Estimates for ideal, clean interfaces

1. Ti5Te4(110) (I4/m)/Bi2O3(010) (P2_1/c) junction: ML-estimated r2SCAN+rVV10 (remark: this method failed a lab check: work of separation) separation work 0.56 J/m2
2. I4/mmm ZrH2(101) on P-3m1 ZrTe2(0001): ML-estimated r2SCAN+rVV10 separation work 0.69 J/m2
3. Pnma MgB4(101) on F-43m AlSb(110): ML-estimated r2SCAN+rVV10 separation work 1.47 J/m2
4. Zr(10-11) (P6_3/mmc)/LaSn3(111) (Pm-3m) junction: ML-estimated r2SCAN+rVV10 separation work 2.64 J/m2
5. Ta2Si(101) (I4/mcm)/NiSi(001) (Pnma) junction: ML-estimated r2SCAN+rVV10 separation work 3.8 J/m2
6. WN(10-12) (P-6m2)/BAs(110) (F-43m) junction: ML-estimated r2SCAN+rVV10 (remark: this method failed a lab check: work of separation) separation work 3.03 J/m2
7. TaSe3(001) (P2_1/m)/Ti3Se4(10-10) (P6_3/m) junction: ML-estimated r2SCAN+rVV10 separation work 1.35 J/m2
8. Fe4N(100) (Pm-3m)/PbClF(001) (P4/nmm) junction: ML-estimated r2SCAN+rVV10 (remark: this method failed a lab check: work of separation) separation work 0.97 J/m2
9. LaPt2(111) (Fd-3m)/RuGa2(001) (Fddd) junction: ML-estimated r2SCAN+rVV10 (remark: this method failed a lab check: work of separation) separation work 3.02 J/m2
10. Co2FeAl(110) (Fm-3m)/Zn(10-10) (P6_3/mmc) junction: ML-estimated r2SCAN+rVV10 separation work 3.02 J/m2
11. P63/mmc TiSe(10-10) on P21/m TiS3(101): ML-estimated r2SCAN+rVV10 (remark: this method failed a lab check: work of separation) separation work 0.71 J/m2
12. YbPd(110) (Pm-3m)/GeTe(110) (Fm-3m) junction: ML-estimated r2SCAN+rVV10 (remark: this method failed a lab check: work of separation) separation work 1.83 J/m2
13. Li(110) deposited on HfSiO4(101): ML-estimated r2SCAN+rVV10 (remark: this method failed a lab check: a work of adhesion's change between two substrates) ideal work of separation (W_sep) 1.86 J/m2
14. Be(0001) (P6_3/mmc)/Ba5Nb4O15(0001) (P-3m1) junction: ML-estimated r2SCAN+rVV10 (remark: this method failed a lab check: work of separation) separation work 0.51 J/m2
15. Mg(0001) (P6_3/mmc)/SrPd5(10-10) (P6/mmm) junction: ML-estimated r2SCAN+rVV10 separation work 3.38 J/m2
16. ZrTe2(0001) (P-3m1)/NbAu2(11-20) (P6/mmm) junction: ML-estimated r2SCAN+rVV10 separation work 1.18 J/m2
17. MgAl2O4(110) (Fd-3m)/GaP(110) (F-43m) junction: ML-estimated r2SCAN+rVV10 separation work 1.13 J/m2
18. CuRhO2(10-14) (R-3m)/TaVO5(010) (Pnma) junction: ML-estimated r2SCAN+rVV10 separation work 1.32 J/m2
19. Pm-3m HoRh(110) on P21/c PrCuS2(001): ML-estimated r2SCAN+rVV10 (remark: this method failed a lab check: work of separation) separation work 1.8 J/m2
20. Pnma Ni2Ge(001) on I4/mmm NbPd3(001): ML-estimated r2SCAN+rVV10 separation work 4.33 J/m2
21. Sc4C3(100) (I-43d)/GeAsSe(001) (Pnna) junction: ML-estimated r2SCAN+rVV10 separation work 1.56 J/m2
22. Cmcm VB(111) on F-43m GaSb(110): ML-estimated r2SCAN+rVV10 (remark: this method failed a lab check: work of separation) separation work 1.9 J/m2
23. Cu15Si4(110) (I-43d)/ScAuSn(110) (F-43m) junction: ML-estimated r2SCAN+rVV10 (remark: this method failed a lab check: work of separation) separation work 2.87 J/m2
24. C2/m CoGe(100) on P-421m BaSe3(001): ML-estimated r2SCAN+rVV10 (remark: this method failed a lab check: work of separation) separation work 1.46 J/m2
25. P-31c Ti3O(10-10) on Fm-3m Ag(111): ML-estimated r2SCAN+rVV10 separation work 2.37 J/m2
26. LaYO3(001) (Pnma)/Ge3N4(10-10) (P31c) junction: ML-estimated r2SCAN+rVV10 separation work 2.18 J/m2
27. Pa(110) (I4/mmm)/NbN(10-10) (P-6m2) junction: ML-estimated r2SCAN+rVV10 separation work 4.32 J/m2
28. PtSn2(111) (Fm-3m)/Pt(110) (Fm-3m) junction: ML-estimated r2SCAN+rVV10 separation work 3.32 J/m2
29. NbGe2(10-10) (P6_222)/Nb3S4(10-10) (P6_3/m) junction: ML-estimated r2SCAN+rVV10 separation work 2.34 J/m2
30. WTe2(001) (Pmn2_1)/4H SiC(10-10) junction: ML-estimated r2SCAN+rVV10 (remark: this method failed a lab check: work of separation) separation work 0.53 J/m2
31. Ta2C(0001) (P-3m1)/SrHg(100) (Pm-3m) junction: ML-estimated r2SCAN+rVV10 separation work 2.59 J/m2
32. Co(100) (Fm-3m)/RbCaF3(110) (Pm-3m) junction: ML-estimated r2SCAN+rVV10 (remark: this method failed a lab check: work of separation) separation work 0.58 J/m2